Machine-learning estimates for materials that may not exist (not simulated directly)

compound  symmetry  case  functional  remark  result
junction between ZnCdSe (18.75% Zn) and Al0.125Ga0.875As0.875P0.125, strained to In0.625Ga0.375As (001)  -  -  ML-HSE06+SOC  this method failed a lab check  CBM of Al0.125Ga0.875As0.875P0.125 relative to Zn0.1875Cd0.8125Se 0.3 eV
Mg3SSe2  P3m1  neutral S vacancy, S-rich  ML-r²SCAN+rVV10  -  ΔE_f 4.7 eV
Rb3Sr9Bi2As3O23  Cmcm  -  ML-r²SCAN  -  bulk modulus B 68 GPa
Ti2MnFe  Fm-3m  -  ML-r²SCAN  -  Drude plasma frequency 5.2 eV
amorphous GaLuO3 deposited on GaN  -  -  ML-r²SCAN with hybrid band edges  a learned potential made the glass; this method failed a lab check  CBM of GaLuO3 relative to GaN 0.9 eV
Ca7Ge3N2  C2/m  -  ML-r²SCAN  -  bulk modulus B 52 GPa
tin titanium oxide Sn4Ti4O11  P1  neutral O-site vacancy, O-rich chemical potentials  ML-r²SCAN+U  -  ΔE_f 4.9 eV
I41/a SrWO4(001) on P63/mmc MoTe2(0001), fit 2  -  -  ML-r²SCAN+rVV10 with HSE06 band edges  -  VBM of SrWO4 relative to MoTe2 -3.2 eV
Ca2LaAu intermetallic  Pnma  -  ML-r²SCAN, quasi-harmonic to first order  -  direction-averaged linear expansion coefficient α_L(300 K) computed with the r2SCAN functional 16 10⁻⁶/K
cesium silver fluoride Cs2AgF6  I4/mmm  -  ML-r²SCAN  -  predicted bandgap 0.4 eV
sodium gallium phosphide NaGa3P  R-3  -  ML-r²SCAN  -  predicted bandgap 0.0 eV
Ia-3 Sc2O3(110) on Fm-3m NaI(100), fit 2  -  -  ML-r²SCAN+rVV10 with HSE06 band edges  -  VBM of Sc2O3 relative to NaI -1.1 eV
1L-SnS2 supported on Au(100)  -  -  ML-r²SCAN+rVV10  -  work of separation without relaxation 0.8 J m-2
amorphous Fe58Al19Ta16Rh7  -  -  ML-r²SCAN  a learned potential made the glass  ΔE_f 0.0 eV/atom
Er2Ge7C5N4F2  Cmc2_1  (1 0 0) face  ML-r²SCAN  4f levels left out  ionization potential (IP) 6.1 eV
junction between InGaAs (87.5% In) and ZnSe, strained to Ge (110)  -  -  ML-HSE06+SOC  this method failed a lab check  CBM of ZnSe relative to In0.875Ga0.125As 0.6 eV
Ag2NiZr(PO4)2(SO4)  Cc  -  ML-r²SCAN+rVV10  -  predicted bandgap 2.7 eV
1L-antimonene supported on Hf(10-10)  -  -  ML-r²SCAN+rVV10  -  work of separation without relaxation 4.5 J m-2
cubic Ni3Ge(100) contact to cubic PbS(100)  -  -  ML-r²SCAN+rVV10 with HSE06 band edges  this method failed a lab check  E_c − E_F at the interface 0.0 eV
Cs3BSe3  R-3c  -  ML-r²SCAN  -  CBM effective mass 2.1 m0
junction between β-Lu2O3 and β-(Al0.25Ga0.75)2O3, strained to β-Al1.5In0.5O3 (001)  -  -  an ML model of a dielectric-dependent hybrid+SOC  this method failed a lab check  CBM of β-Al0.5Ga1.5O3 relative to β-Lu2O3 -1.3 eV
La2NiRh3Ga4 intermetallic  P-4m2  -  ML-r²SCAN  -  formation energy per atom -0.8 eV/atom
bismuth titanium ruthenium oxide BiTiRuO6  Cc  -  ML-r²SCAN  -  static dielectric constant 59
GaN(10-10)–Nb3Pb interface  -  -  ML-r²SCAN with HSE06 band edges  this method failed a lab check  E_c − E_F at the interface 0.9 eV